Surrogate-model predictions

According to ML-estimated HSE06, Sc on Si's site next to interstitial O in 4H-SiC (space group P63mc) (remark: shallow levels aren't counted) has a +1/0 thermodynamic level below the CBM of 2.6 eV.
According to estimated HSE06, one Ge atom in place of a host Al atom with one Cl atom in place of a host O atom as its nearest neighbour in α-Al2O3 has a binding energy (positive if they attract) (Fermi level at mid-gap) of -0.36 eV.
At the ML-estimated HSE06 level, Nb at a Zr site paired with a Zn_Zr substitution in monoclinic ZrO2 (remark: shallow levels aren't counted) shows a position of the -1/-2 level above the VBM of 4.25 eV.
At the surrogate HSE06 level, a beryllium atom at an interstitial site next to an iron interstitial in ZB GaAs (remark: shallow levels aren't counted) shows a +2/0 level relative to the VBM of 0.92 eV.
At the ML-HSE06 level, Be on Hf's site next to Ti on Hf's site in polar orthorhombic HfO2 (remark: shallow levels aren't counted) shows a location of ε(-3/-4) above the valence band edge of 5.46 eV.
At the ML-estimated HSE06 level, the In-on-Zn substitution and the Ge_Zn substitutional defect on neighbouring sites in wurtzite ZnO shows an association energy for Ge_Zn(+1) + In_Zn(+1) → Ge_Zn–In_Zn(+2) of -0.48 eV.
According to ML-estimated HSE06, the first-neighbour pair formed by a vacancy left by a missing N atom and substitutional Fe on the Al site in wurtzite AlN (remark: shallow levels aren't counted) has a distance of the -1/-2 level below the conduction band of 0.53 eV.
According to ML-predicted HSE06, the Fe-on-Ga substitution paired with Ni substituting for Ga at nearest-neighbour distance in α-GaN has a Fermi-level-dependent binding energy at the conduction band's bottom of -0.36 eV.